Machine-learning estimates for possibly hypothetical materials

formula  symmetry  functional  result
Hg2Al4MnBaS11  No. 63  ML-r2SCAN meta-GGA  optical permittivity ε_opt 6.71
LiScO2  R-3m  ML-HSE06, on the structure from r2SCAN  HSE06 electronic dielectric constant 3.65
Tl3AsS3  P213  ML-r2SCAN and r2SCAN+rVV10  optical permittivity ε_opt 8.6
TlLi2GeF7  No. 8  ML-HSE06 hybrid DFT  optical permittivity ε_opt 2.31
NaCH2  I-4  ML-r2SCAN meta-GGA  optical permittivity ε_opt 2.70
PbKCsO3  No. 63  ML-HSE06 hybrid DFT  optical permittivity ε_opt 3.32
GaBe2CuTe4  No. 82  ML-r2SCAN meta-GGA  optical permittivity ε_opt 8.8
Sn3SrTe4  No. 160  ML-r2SCAN meta-GGA  optical permittivity ε_opt 23.2
Li3NaP4  No. 14  ML-HSE06 hybrid DFT  optical permittivity ε_opt 7.09
Sr6Bi2Te3  C2/m  ML-r2SCAN meta-GGA  ε∞ (r2SCAN) 6.98
AgFr2As  No. 26  ML-HSE06 hybrid DFT  optical permittivity ε_opt 6.76
BeSnV2O8  No. 5  ML-r2SCAN meta-GGA  ε∞ (r2SCAN) 3.52